The ML-estimated formation enthalpy of CdBi2Br6Cl2 (room temperature) is -0.86 eV/atom.